Learned estimates of DFT results for real and hypothetical materials

MgBa2TeO6(111) (P-1, triclinic), from the bulk band edges by ML-HSE06 hybrid DFT -> ionization energy 5.1 eV
SrYAuS3 (P21/m), (100) surface, from the bulk band edges by ML-HSE06 hybrid DFT -> ionization energy 4.7 eV
SnMn4H2Si4B2O18(100) (P-1, triclinic), from the bulk band edges by ML-r²SCAN+U -> ionization energy 6.5 eV
ZnSe (P63mc), (11-20) surface, from the bulk band edges by ML-r2SCAN meta-GGA -> ionization energy 5.9 eV
BaFe2As4O14(001) (P-1, triclinic), from the bulk band edges by ML-HSE06 hybrid DFT -> ionization energy 8.9 eV
Ga3Sc3BN7(100) (C2/c, monoclinic), from the bulk band edges by ML-HSE06 hybrid DFT -> ionization energy 5.1 eV
C4H12O10Sr(102) (P-1, triclinic), from the bulk band edges by ML-r²SCAN+rVV10 -> ionization energy 6.5 eV
Cd3TeSe2(001) (Imm2, orthorhombic), from the bulk band edges by ML-r²SCAN+rVV10 -> ionization energy 5.6 eV
Cr2LuCsO8(10-12) (P-3m1, trigonal), from the bulk band edges by ML-HSE06 hybrid DFT -> ionization energy 8.7 eV
BiAsTe3(101) (Pnma, orthorhombic), from the bulk band edges by ML-r2SCAN meta-GGA -> ionization energy 5.0 eV
V2Ba5O10(010) (Cmc2_1, orthorhombic), from the bulk band edges by ML-r2SCAN meta-GGA -> ionization energy 3.8 eV
double perovskite BiLuSr2O6(211), from the bulk band edges by ML-r2SCAN meta-GGA -> ionization energy 6.3 eV
AlP (F-43m), (100) surface, from the bulk band edges by ML-HSE06 hybrid DFT -> ionization energy 6.0 eV
PtS2(311) (Fd-3m, cubic), from the bulk band edges by ML-HSE06 hybrid DFT -> ionization energy 6.5 eV
GaTlZn3BaO7(10-10) (P6_3mc, hexagonal), from the bulk band edges by ML-HSE06 hybrid DFT -> ionization energy 6.5 eV
Ba5TiMnNbO11 (I4/mmm), (001) surface, from the bulk band edges by ML-r²SCAN+U -> ionization energy 2.4 eV